Predictions of a model fitted to DFT (not calculations).

Crystal  Symmetry  System  Functional  Remark  Result
PbHfO3/SrHfO3 on SrSn0.75Ti0.25O3(001)  -  -  an ML model of a dielectric-dependent hybrid + spin-orbit coupling  this method failed a lab check  VBO (PbHfO₃ − SrHfO₃) 1.24 eV
Sr₂Y₂Se₅  Pnma  (1 0 1) surface  ML-r2SCAN  -  ionization energy 5.07 eV